{"formula": "AlNiRh2", "sg": "P4/mmm", "xc": "ML-r²SCAN", "interband imaginary permittivity ε″ at 1.25 eV": 40.1}
{"formula": "Hf2V5Ni3", "sg": "Cmcm", "xc": "ML-r²SCAN", "hydrostatic bulk modulus [GPa]": 164}